crystal; space group; functional; Debye temperature [K]
Ni₃V₂O₈; P2₁, monoclinic; ML-DFT-r2SCAN; 546
GaHf(PO₄)₂; C2/m, monoclinic; ML-r2SCAN+U; 442
NiFeF₅; C2/c, monoclinic; ML-r2SCAN+U; 457
LaRhPtGe₂; P4/nmm, tetragonal; ML-DFT-r2SCAN; 301
VInTa2; I-4m2; ML-DFT-r2SCAN; 280
ScTi3Cu2; P63/mmc; ML-DFT-r2SCAN; 388
Cs₆N₅F; C2/m, monoclinic; ML-DFT-r2SCAN; 154
Cu2GaSbS4; Pmn21; ML-r2SCAN+rVV10; 300
YPd3Sn2; P63/mmc; ML-DFT-r2SCAN; 257
HfZrFeIrRh₂; P2/m, monoclinic; ML-DFT-r2SCAN; 331
Mg2NiAuP2; P-6m2; ML-DFT-r2SCAN; 315
ZnMn₂; P6₃/mmc, hexagonal; ML-DFT-r2SCAN; 378
LaSc7Sn2Sb2C4; P-6m2; ML-DFT-r2SCAN; 409
SrCr(AsO₄)₂; C2/m, monoclinic; ML-r2SCAN+U; 458
La₄Zr₃Cu₈Si₃W₂; P1, triclinic; ML-DFT-r2SCAN; 297
Rh₂Pt; I4/mmm, tetragonal; ML-DFT-r2SCAN; 407
Ta₂P; P2₁/m, monoclinic; ML-DFT-r2SCAN; 388
Zr₃Cu₂Ge₄; R3̄, rhombohedral; ML-DFT-r2SCAN; 378
TiCoC; Pnma; ML-DFT-r2SCAN; 703
C₉H₆FNO₃Se; P1̄, triclinic; ML-r2SCAN+rVV10; 265
Cu₃Al₁₃O₂₆H₁₀; R3̄m, rhombohedral; ML-DFT-r2SCAN; 795
Ba₆DyY(BO₃)₆; R3̄, rhombohedral; ML-DFT-r2SCAN; 370
K₄Y₈AuSe₃S₆; P4/mmm, tetragonal; ML-DFT-r2SCAN; 302
In₆PtAg; R3̄m, rhombohedral; ML-DFT-r2SCAN; 161
Ga3BiSe3; C2/m; ML-DFT-r2SCAN; 193
BaSr₂In₉; R3̄m, rhombohedral; ML-DFT-r2SCAN; 135
Au₅Fe₄; I4/mmm, tetragonal; ML-DFT-r2SCAN; 202
MgGa₂O₂S₂; R3̄m, rhombohedral; ML-r2SCAN+rVV10; 406
MgRhCuIn; F4̄3m, cubic; ML-DFT-r2SCAN; 274
Ca₂Zn₃Pd; Cm, monoclinic; ML-DFT-r2SCAN; 241
CaLaAg₅Ge₂; P4/mmm, tetragonal; ML-DFT-r2SCAN; 234
UFe₄B; P6/mmm, hexagonal; ML-DFT-r2SCAN; 408